{"formula": "HgMn2SeSiTe3", "sg": "Cm", "case": "mercury vacancy, growth conditions most conducive to defect formation", "xc": "ML-r2SCAN+rVV10 with HSE06 band edges", "remark": "further charges may be stable", "formation energy ΔEf with the Fermi level at the center of the bandgap [eV]": 0.67}
{"formula": "Ir(001) on B2O3(01−11) (trigonal boria structure)", "xc": "ML-r2SCAN+rVV10 with HSE06 band edges", "barrier height ΦBn [eV]": 4.08}
{"formula": "(100)-oriented CuMg2O3 surface", "sg": "C2/m", "case": "from the bulk band edges", "xc": "ML-HSE06", "VBM depth below vacuum [eV]": 5.55}
{"formula": "Cu2MoS4 (copper(I) tetrathiomolybdate)", "sg": "I-42m", "case": "(001) slab", "xc": "ML-r2SCAN+rVV10", "VBM depth below vacuum [eV]": 5.97}
{"formula": "Bi2Ca2Te5", "sg": "P-3m1", "xc": "ML-r2SCAN", "enthalpy of formation [eV atom⁻¹]": -0.97}
{"formula": "Ti4CrS2", "sg": "Cmcm", "case": "(012) surface", "xc": "ML-r2SCAN", "work function φ [eV]": 3.70}
{"formula": "amorphous Al-La-O-N (cation ratio Al:La = 59:41, N/(N+O) = 0.46)", "xc": "ML-r2SCAN with HSE06's shift", "remark": "a learned potential made the glass; this method failed a lab check", "predicted Tauc band gap [eV]": 3.62}
{"formula": "a-Te63As23S8Se6", "xc": "ML-r2SCAN+D3", "remark": "a learned potential made the glass", "ΔEf [eV atom⁻¹]": 0.09}
{"formula": "Al4Ga3V2", "sg": "C2/m", "xc": "ML-r2SCAN, quasi-harmonic to first order", "mean linear thermal expansion coefficient at 300 K from r2SCAN [×10⁻⁶ K⁻¹]": 13.0}
{"formula": "a-SiO2-Al2O3-Y2O3 (molar ratio 63:27.4:9.6)", "xc": "ML-r2SCAN", "remark": "a learned potential made the glass", "predicted energy gap including band tails [eV]": 4.56}
{"formula": "CuGaLa4Te7", "sg": "R-3m", "xc": "ML-r2SCAN+rVV10", "predicted E_gap [eV]": 0.77}
{"formula": "CeC (cerium monocarbide)", "sg": "P-6m2", "xc": "ML-r2SCAN+rVV10", "shear modulus [GPa]": 35.3}